Estimates, from a fitted model

# ML-estimated band-gap energy [electron volts]
BiNaO8S2: 4.00
WSe0.9Te1.1: 0.97
La0.79Bi1.21S3: 1.10
GaGe3NaS8: 3.12
Sr0.03Ca0.97O: 6.83
I6SeTl2: 1.22
Ga2Ge0.9Si0.1PbSe6: 2.00
Mo3O13P2RbRu: 1.28
Sn0.83V0.1472Cr0.0077S2: 1.64
Hg0.83Fe0.17O: 1.87
AsBeOY (#129): 2.03
P2Se4.9S0.1: 2.16
H9Na2Re: 5.43
Hg0.8Cd0.2S: 1.17
Mg0.08Zn1.92Mo3O8: 1.76
AlO3Se3Sm3: 2.14